ML-r²SCAN gives Zn₅NiLa₂ [Cmcm, no. 63] a plasmonic quality −ε1/ε2 at 633 nm of 0.47. ML-r²SCAN predicts that Al2CuSn8 [P-1] has a plasmonic quality −ε1/ε2 at 633 nm of 0.93. ML-r²SCAN gives Ca8Pd3Ag2 [Cmmm] a plasmonic quality −ε1/ε2 at 633 nm of 1.33. ML-r²SCAN gives Ni₆SiTe₂ [I4mm, no. 107] a plasmonic quality −ε1/ε2 at 633 nm of 0.46. ML-r²SCAN gives Ir₃Ni₃V₄Mg₆ [C2/m, no. 12] a plasmonic quality −ε1/ε2 at 633 nm of 0.05. ML-r²SCAN gives Pd₂Ba₂Ge [Fdd2, no. 43] a plasmonic quality −ε1/ε2 at 633 nm of 0.15. ML-r²SCAN gives Zn₃Pt₄AgSr₂ [P3̄m1, no. 164] a plasmonic quality −ε1/ε2 at 633 nm of 0.23. ML-r²SCAN gives ZnInPt₄ [P4/mmm, no. 123] a plasmonic quality −ε1/ε2 at 633 nm of 0.46. ML-r²SCAN gives AuMnAl₂ [P4/mmm, no. 123] a plasmonic quality −ε1/ε2 at 633 nm of 0.20. ML-r²SCAN predicts that PdNi₂Mg [Fm3̄m, no. 225] has a plasmonic quality −ε1/ε2 at 633 nm of 0.54. ML-r²SCAN predicts that MgFe5Pt6 [Immm] has a plasmonic quality −ε1/ε2 at 633 nm of 0.06. ML-r²SCAN gives Ti₂HfGe [R3m, no. 160] a plasmonic quality −ε1/ε2 at 633 nm of 0.03.